# Predictions of a model fitted to DFT for materials that may not exist (not simulated directly)

Formula, Symmetry, System, Method, Remark, Result
2L-ScAgTi₂Se₆, -, -, ML-r²SCAN+rVV10, this method failed a lab check, reversible work of separation per unit interface area 0.32 J m⁻²
YPt9Sn2, P4/mmm, -, ML-r²SCAN, -, E_form -0.6 eV per atom
tetragonal Li₂BeSiSe₄, #82, selenium vacancy (VSe), ML-r²SCAN with HSE06 band edges, further charges may be stable, acceptor level (−1/0) above Ev 3.1 eV
triclinic strontium scandium tungsten oxide (Sr₂ScWO₆), #1, -, ML-r²SCAN+U and PBEsol+U, -, static relative permittivity 27
InAl in contact with a-Al₂O₃, -, -, ML-r²SCAN, a learned potential made the glass; this method failed a lab check, EWF 3.8 eV
cubic V (vanadium), #229, dilute W solute, ML-r²SCAN, -, E_sol relative to the pure solute element -0.1 eV
triclinic scandium tantalum molybdenum carbide (ScTaMoC₂), #1, (1 3 4̄) facet, ML-RPBE, -, CO adsorption energy (RPBE) -2.5 eV
orthorhombic CuSnO₃ (copper stannate), #51, -, ML-PBEsol+U, -, static relative permittivity 12
trigonal lithium gallium carbide (Li₇Ga₃C₁₈), #150, -, ML-r²SCAN, -, ρ(300 K) 9 μΩ·cm
orthorhombic MnAsO₄ (manganese(III) arsenate), #62, -, ML-HSE06, -, E_form -1.5 eV per atom
rhombohedral copper bismuth telluride (Cu₆Bi₇Te₁₄), #148, (101̄1) facet, ML-r²SCAN+rVV10, -, electron work function 4.8 eV
Ni2MgAl, Fm-3m, -, ML-r²SCAN, -, orientation-averaged linear expansion coefficient α(300 K) 14 ppm/K
NbN(100)/1L HfS₂ junction, -, -, ML-r²SCAN+rVV10 with HSE06 band edges, this method failed a lab check, Schottky barrier height for electrons 0.3 eV
CuPd(110)/orthorhombic perovskite-structured YAlO₃(001) interface, -, -, ML-r²SCAN+rVV10 with HSE06 band edges, -, Schottky barrier height for electrons 3.9 eV
orthorhombic scandium zirconium phosphide (Sc₃ZrP₄), #65, -, ML-r²SCAN, -, free-carrier plasma frequency 4.3 eV
"GaAs₁₋ₓSbₓ (x = 0.5)/AlₓGa₁₋ₓAs (x = 0.1875), strained to In₀.₁₅Ga₀.₈₅As (001)", -, -, ML-HSE06+SOC, this method failed a lab check, barrier height for holes going from GaAs₀.₅Sb₀.₅ to Al₀.₁₈₇₅Ga₀.₈₁₂₅As 0.7 eV
rhombohedral GdInO₃ (gadolinium indate), #148, -, ML-r²SCAN and HSE06, -, static relative permittivity 15
cubic Pt₃Sn intermetallic, #221, (2 1 1) facet, ML-r²SCAN, -, electron work function 4.9 eV
P4/nmm AcOCl(001) on P42/mnm SnO2(100), -, -, ML-r²SCAN+rVV10 with HSE06 band edges, -, barrier height for holes going from AcOCl to SnO₂ 1.0 eV
rhombohedral ordered Sr₂.₅Ca₂.₅Sb₂As₂, #148, -, ML-r²SCAN, -, "κL (avg., isotopically pure, 300 K, r2SCAN-BTE) 1.5 W/m-K"
Cr₂O₃(011̄2) (R3̄c)/SiGe(110) (F4̄3m), -, -, ML-r²SCAN+rVV10 with HSE06 band edges, -, barrier height for holes going from Cr₂O₃ to SiGe -2.8 eV
glassy Hf₁₇.₉La₁₀.₉Al₇.₇O₆₃.₆, -, -, ML-r²SCAN+rVV10, a learned potential made the glass, mass density 7.3 g/cm^3
tetragonal francium thallium tin bromide (Fr₂TlSn₂Br₇), #139, -, ML-r²SCAN+rVV10, -, E_form -1.2 eV per atom
"glassy germanium-antimony-selenium-sulfur (18 at.% Ge, 28 at.% Sb, 22 at.% Se and 32 at.% S)", -, -, ML-r²SCAN+rVV10, a learned potential made the glass, mass density 4.4 g/cm^3